Output of a DFT surrogate for materials that may not exist.

With ML-r2SCAN with HSE06's shift, we obtain for amorphous Ge5Al45Se50 (remark: a learned potential made the glass; this method failed a lab check) a predicted optical band gap (Tauc) of 2.23 eV.

With ML-r2SCAN with HSE06's shift, we obtain for non-crystalline As-Ge-Te (38 at.% Ge and 21 at.% Te, balance As) (remark: a learned potential made the glass; this method failed a lab check) a predicted optical band gap (Tauc) of 0.43 eV.

With ML-r2SCAN with HSE06's shift, we obtain for non-crystalline niobium titanium oxide (Ti/(Nb+Ti) = 0.38) (remark: a learned potential made the glass; this method failed a lab check) a predicted optical band gap (Tauc) of 4.09 eV.

With ML-r2SCAN with HSE06's shift, we obtain for non-crystalline indium tin zinc tungsten oxide (Sn/(In+Sn+Zn+W) = 0.18, Zn/(In+Sn+Zn+W) = 0.17, W/(In+Sn+Zn+W) = 0.13) (remark: a learned potential made the glass; this method failed a lab check) a predicted optical band gap (Tauc) of 2.94 eV.

With ML-r2SCAN with HSE06's shift, we obtain for non-crystalline zirconium tantalum strontium aluminum oxide (Ta/(Zr+Ta+Sr+Al) = 0.24, Sr/(Zr+Ta+Sr+Al) = 0.22, Al/(Zr+Ta+Sr+Al) = 0.05) (remark: a learned potential made the glass; this method failed a lab check) a predicted optical band gap (Tauc) of 5.10 eV.

With ML-r2SCAN with HSE06's shift, we obtain for non-crystalline Sb-Se-Si (13 at.% Se and 8 at.% Si, balance Sb) (remark: a learned potential made the glass; this method failed a lab check) a predicted optical band gap (Tauc) of 0.27 eV.

Calculations on non-crystalline aluminum lanthanum magnesium oxide (La/(Al+La+Mg) = 0.14, Mg/(Al+La+Mg) = 0.13) with ML-r2SCAN with HSE06's shift (remark: a learned potential made the glass; this method failed a lab check) yield a predicted optical band gap (Tauc) of 6.12 eV.

Calculations on non-crystalline hafnium silicon niobium indium oxide (Si/(Hf+Si+Nb+In) = 0.35, Nb/(Hf+Si+Nb+In) = 0.1, In/(Hf+Si+Nb+In) = 0.08) with ML-r2SCAN with HSE06's shift (remark: a learned potential made the glass; this method failed a lab check) yield a predicted optical band gap (Tauc) of 4.61 eV.

With ML-r2SCAN with HSE06's shift, we obtain for non-crystalline tantalum silicon hafnium niobium oxide (Si/(Ta+Si+Hf+Nb) = 0.2, Hf/(Ta+Si+Hf+Nb) = 0.15, Nb/(Ta+Si+Hf+Nb) = 0.08) (remark: a learned potential made the glass; this method failed a lab check) a predicted optical band gap (Tauc) of 4.69 eV.

With ML-r2SCAN with HSE06's shift, we obtain for non-crystalline TiSiAlON (19.8 at.% Ti, 16.7 at.% Si, 2.3 at.% Al, 30.6 at.% O and 30.6 at.% N) (remark: a learned potential made the glass; this method failed a lab check) a predicted optical band gap (Tauc) of 3.26 eV.

Calculations on non-crystalline Se-Ag-As (38 at.% Ag and 14 at.% As, balance Se) with ML-r2SCAN with HSE06's shift (remark: a learned potential made the glass; this method failed a lab check) yield a predicted optical band gap (Tauc) of 1.01 eV.

With ML-r2SCAN with HSE06's shift, we obtain for non-crystalline Te-Si-As (38 at.% Si and 5 at.% As, balance Te) (remark: a learned potential made the glass; this method failed a lab check) a predicted optical band gap (Tauc) of 1.18 eV.

Calculations on non-crystalline Te-Ti-Si (13 at.% Ti and 11 at.% Si, balance Te) with ML-r2SCAN with HSE06's shift (remark: a learned potential made the glass; this method failed a lab check) yield a predicted optical band gap (Tauc) of 0.82 eV.

With ML-r2SCAN with HSE06's shift, we obtain for non-crystalline Se-Pb-Si (42 at.% Pb and 16 at.% Si, balance Se) (remark: a learned potential made the glass; this method failed a lab check) a predicted optical band gap (Tauc) of 1.22 eV.

With ML-r2SCAN with HSE06's shift, we obtain for non-crystalline Te-Se-Sb-Si (35 at.% Se, 14 at.% Sb and 14 at.% Si, balance Te) (remark: a learned potential made the glass; this method failed a lab check) a predicted optical band gap (Tauc) of 1.08 eV.

With ML-r2SCAN with HSE06's shift, we obtain for non-crystalline SiTaON (31.2 at.% Si, 3.5 at.% Ta, 53.5 at.% O and 11.8 at.% N) (remark: a learned potential made the glass; this method failed a lab check) a predicted optical band gap (Tauc) of 4.47 eV.